Surrogate-model predictions

When Mg on the Sn site beside Hf substituting for Sn in rutile SnO2 (P42/mnm) is calculated with ML-estimated HSE06 (remark: shallow levels aren't counted), the transition level above valence band (-1/-2) is 1.41 eV.